Estimates, from a fitted model

# ML-estimated band gap E_g [electron volts]; ML-estimated characteristic Debye temperature [K]; ML-estimated formation enthalpy [eV/atom]; ML-estimated volume per atom [Å³/atom]
Ba4Te7 = 1.33 163 -1.47 39
SnSe4 = 1.31 175 -0.24 27
Ba4Ge3S10 (I4/mmm, tetragonal) = 2.94 227 -1.48 27
Fe1.926As0.0443O3 = 2.21 571 -1.71 10.2
YNd3Se6 = 1.51 239 -2.15 26
Li5Na6B11O22 = 6.04 521 -2.57 10.0
MgEuGeSe4 = 2.12 215 -1.26 27
Na2NiSn3Te8 = 0.52 142 -0.40 32
Sr0.02Ca0.98Ti3O7 = 2.94 584 -3.34 11.7
Fe0.75Ga1.25O3 = 2.47 582 -2.04 10.4
P2S5 (phosphorus pentasulfide) = 3.08 210 -0.24 25
KMgAs0.96P0.04S3 (P2_1/c, monoclinic) = 2.62 248 -1.06 25
ordered In0.5Ga0.5O = 1.41 390 -1.72 13.9
CdF1.8Cl0.2 = 6.05 293 -2.33 14.1
KCd3.97Zn0.03Ga5Se12 = 2.21 197 -0.79 26
Ga0.98In0.02N = 3.18 622 -0.71 11.6
GaLa4SbSe9 = 1.57 222 -1.68 27
Al0.49Ga0.51P = 2.38 471 -0.65 20
Au0.8In0.2Br3 = 1.59 107 -0.35 32
YbKTe2 = 1.63 160 -1.50 34
MgKPSe4 = 2.55 185 -0.90 28
PbRb4Se3 = 2.00 126 -1.10 39
GaLuO3 = 4.55 462 -3.11 12.0
Cs3Sb0.7Bi1.3Cl9 (P321, trigonal) = 2.84 144 -1.60 34